These calculated values have been blurred a little, so none is exact

formula & space group & case & functional & remark & result \\
\hline
HfO2 & Pca21 & nearest-neighbour configuration of the Y-on-Hf substitution and Ta occupying one Hf site & approximate HSE06 & - & binding energy associated with Ta_Hf(+1) + Y_Hf(-1) → Ta_Hf–Y_Hf(0) -0.12 eV \\
zinc-blende ZnS & F-43m & S monovacancy as a nearest neighbour of a single Cl atom replacing S & approximate HSE06 & the host may rearrange around Cl_S–v_S(0) & binding energy, neutral complex from neutral partners 1.36 eV \\